Surrogate-model predictions

orthorhombic MoO3(100) grown on monoclinic ZrSe3(001) | ML-predicted r2SCAN+rVV10 | work of separation (WoS) 0.25 J/m²
orthorhombic MgGeN2(100) grown on orthorhombic AlGaN2(010) [wurtzite (10-10)] | ML-predicted r2SCAN+rVV10 | work of separation (WoS) 4.18 J/m²
Pm-3m TiTc(100) on Fm-3m LuS(100) | ML-predicted r2SCAN+rVV10 | work of separation (WoS) 2.57 J/m²
hexagonal SrPd5(10-10) grown on delafossite PtCoO2(01-12) | ML-predicted r2SCAN+rVV10 | work of separation (WoS) 1.95 J/m²
cubic BeSe(111)A grown on rhombohedral Cs2O(0001) | ML-predicted r2SCAN+rVV10 | work of separation (WoS) 0.43 J/m²
P63/mmc Be(0001) on I4/mmm MoSi2(001) | ML-predicted r2SCAN+rVV10 | work of separation (WoS) 2.39 J/m²
hexagonal Pt2Ge(10-11) grown on cubic LaPb3(100) | ML-predicted r2SCAN+rVV10 | work of separation (WoS) 2.46 J/m²
R-3 ZnTiO3(0001) on R-3m TlSbTe2(0001) | ML-predicted r2SCAN+rVV10 | work of separation (WoS) 0.36 J/m²
zinc-blende ZnTe(100) grown on chalcopyrite MgGeAs2(001) | ML-predicted r2SCAN+rVV10 | work of separation (WoS) 1.38 J/m²
tetragonal W5Si3(101) grown on monoclinic Ta2O5(100) | ML-predicted r2SCAN+rVV10 (remark: this method failed a lab check: work of separation) | work of separation (WoS) 1.85 J/m²
rhombohedral Y2C(0001) grown on ZrSi2-type HfGe2(001) | ML-predicted r2SCAN+rVV10 | work of separation (WoS) 2.44 J/m²
tetragonal V8N(100) grown on monoclinic Nb2Se3(10-1) | ML-predicted r2SCAN+rVV10 | work of separation (WoS) 2.77 J/m²
cubic HfRu(110) grown on cubic Li2AgSb(110) | ML-predicted r2SCAN+rVV10 (remark: this method failed a lab check: work of separation) | work of separation (WoS) 2.53 J/m²
P63/mmc Cr2AlC(0001) on Pnnm OsP2(001) | ML-predicted r2SCAN+rVV10 (remark: this method failed a lab check: work of separation) | work of separation (WoS) 4.75 J/m²
hexagonal LaCu2(0001) grown on cubic Na2Se(111) | ML-predicted r2SCAN+rVV10 (remark: this method failed a lab check: work of separation) | work of separation (WoS) 0.58 J/m²
Ta(110)/HfN(001) | ML-predicted r2SCAN+rVV10 (remark: this method has passed no lab check, and failed one on pairs that react) | interfacial cleavage energy 3.58 J/m²
Pm-3m HoTl(100) on Fm-3m NaBr(100) | ML-predicted r2SCAN+rVV10 (remark: this method failed a lab check: work of separation) | work of separation (WoS) 0.54 J/m²
P4/mbm YB4(001) on Pm-3m Sr3SnO(100) | ML-predicted r2SCAN+rVV10 | work of separation (WoS) 3.86 J/m²
tetragonal ZrH2(101) grown on cubic TiN(100) | ML-predicted r2SCAN+rVV10 | work of separation (WoS) 2.04 J/m²
tetragonal Cr5B3(101) grown on tetragonal ZnGeP2(100) | ML-predicted r2SCAN+rVV10 (remark: this method failed a lab check: work of separation) | work of separation (WoS) 3.11 J/m²
marcasite-type CuSe2(010) grown on orthorhombic SrV2O6(001) | ML-predicted r2SCAN+rVV10 (remark: this method failed a lab check: work of separation) | work of separation (WoS) 0.39 J/m²
monoclinic Pt3Si(110) grown on tetragonal TiAl(101) | ML-predicted r2SCAN+rVV10 | work of separation (WoS) 4.59 J/m²
I4/mmm Pr2O2Te(101) on C2/m Y2Si2O7(110) | ML-predicted r2SCAN+rVV10 | work of separation (WoS) 0.99 J/m²
cubic GeTe(100) grown on tetragonal ZnGa2Te4(001) | ML-predicted r2SCAN+rVV10 | work of separation (WoS) 0.72 J/m²